Machine-learning estimates, not calculations

The nearest-neighbour configuration of Ca at a site normally held by Hf and the Hf monovacancy in Hf0.5Zr0.5O2 in hafnia's polar orthorhombic form, with Hf and Zr in alternate (001) planes was studied in estimated HSE06 (remark: shallow levels aren't counted), where its (-3/-4) level measured from the valence band maximum equals 2.07 eV.
Zr on Si's site next to interstitial C in beta-Si3N4 was studied in surrogate HSE06 (remark: shallow levels aren't counted), where its ε(0/-1) referenced to the valence band edge equals 3.25 eV.
The Al_Mo-Na_i pair in bulk 2H-MoS2 was studied in surrogate HSE06 (remark: shallow levels aren't counted), where its -1/-2 level, VBM-referenced equals 0.59 eV.
The first-neighbour pair formed by Zr at a site normally held by B and a single O atom replacing N in bulk hexagonal BN was studied in ML-predicted HSE06 (remark: shallow levels aren't counted), where its energy of the 0/-1 transition above the valence band top equals 5.25 eV.